Gd2Zn (001) (I4/mmm, tetragonal) was studied in ML-RPBE, where its RPBE-calculated adsorption energy E_ads for CO equals -2.03 eV.

non-crystalline In–Ga–W–O (24 at.% In, 11.1 at.% Ga, 3.1 at.% W and 61.8 at.% O) was studied in ML-r2SCAN+rVV10 (remark: a learned potential made the glass), where its modulus of elasticity equals 103 GPa.

Within ML-DFT (r2SCAN), LuGa3O6 (I4_1/acd, tetragonal) is found to have a predicted energy gap of 3.28 eV.

Within ML-r2SCAN+rVV10, C22F12Te4 (C2/c) is found to have an effective mass of electrons of 1.86 m₀.

Bi2GeO5(110) on a RbLaO2(10-14) substrate was studied in ML-r2SCAN+rVV10 with HSE06 band edges, where its valence band offset ΔEv (positive if lower in RbLaO2) equals -0.62 eV.

Y3Rh2Cu (P4/mmm, tetragonal) was studied in ML-DFT (r2SCAN), where its shear modulus G equals 35.9 GPa.

Within ML-r2SCAN on a learned potential's paths, manganese vacancy diffusion in ZrTi2Mn9 (R-3m, rhombohedral) (path: the easiest) is found to have a diffusion barrier of 1.01 eV.

amorphous As15In18S67 was studied in ML-DFT (r2SCAN) (remark: a learned potential made the glass), where its static dielectric constant ε0 equals 12.3.

Cs4CaGe14 (P2_1/c, monoclinic) was studied in ML-r2SCAN+rVV10, where its shear modulus G equals 20.7 GPa.

non-crystalline WNH (atomic ratio W:N:H = 79:8:13, 2.235 g/cc) was studied in ML-r2SCAN+rVV10 (remark: a learned potential made the glass), where its modulus of elasticity equals 249 GPa.

Within ML-hybrid DFT (HSE06), N_O in magnesium indium oxide (Fd-3m, cubic) (remark: further charges may be stable) is found to have a (+1/0) CTL above the VBM of 1.13 eV.

Within ML-DFT (r2SCAN), Co10Na3Pt8 (Immm, orthorhombic) is found to have a bulk elastic modulus of 134 GPa.

Within ML-DFT (r2SCAN), the Er5Ga3/AlGaAs2(001) metal-semiconductor junction is found to have an interface energy of -1.11 J/m^2.

Within ML-DD-RSH-CAM, Ga_Ge in CsGe8C7 (Pbam, orthorhombic) (remark: further charges may be stable) is found to have a (0/-1) CTL above the VBM of 0.37 eV.

Within an ML model of the study of adsorption in HSE06 (starting from r2SCAN's structures), BiSc3O6 (30-1) (P2_1/m, monoclinic) is found to have a H adsorption energy (HSE06) of 0.16 eV.

Within ML-r2SCAN+rVV10, non-crystalline Ta–Ti–Zn–O (15 at.% Ta, 9.5 at.% Ti, 9.5 at.% Zn and 66 at.% O) (remark: a learned potential made the glass) is found to have a dens. of 6.43 g/cm3.

non-crystalline GeSiSbTeS (atomic ratio Ge:Si:Sb:Te:S = 34:23:11:21:11) was studied in ML-r2SCAN+D3 (remark: a learned potential made the glass), where its formation energy E_f equals 0.01 eV atom⁻¹.

ordered CoAs0.5P0.5 (Pmc2_1, orthorhombic) was studied in ML-DFT (r2SCAN), where its formation energy from the elements equals -0.33 eV atom⁻¹.

Within ML-DFT (r2SCAN), amorphous Al2O3 with a Nb3Au metal gate (remark: a learned potential made the glass) is found to have an unrelaxed work of adhesion of 1.72 J/m^2.

O_F in barium hexafluorotitanate (R-3m, rhombohedral) was studied in ML-hybrid DFT (HSE06) (remark: further charges may be stable), where its (0/-1) CTL above the VBM equals 3.55 eV.

Al0.375Ga0.625As/ZnSe on Ge(110) was studied in ML-HSE06 + SOC (remark: this method failed a lab check), where its valence band offset ΔEv (positive if lower in ZnSe) equals 0.81 eV.

Lu4Te4PdAu3 (Fm-3m) was studied in ML-hybrid DFT (HSE06), where its predicted energy gap equals 0.00 eV.

AlAsS4 (I-4, tetragonal) was studied in ML-r2SCAN+rVV10, where its bulk elastic modulus equals 25.2 GPa.

La0.5Bi0.5Al0.75Sc0.25O3/Y0.5La0.5ScO3, (001) orientation, at the in-plane lattice constant of K0.5Ag0.5TaO3 was studied in an ML model of a dielectric-dependent hybrid + SOC (remark: this method failed a lab check), where its conduction band offset ΔEc (positive if lower in La0.5Bi0.5Al0.75Sc0.25O3) equals 1.85 eV.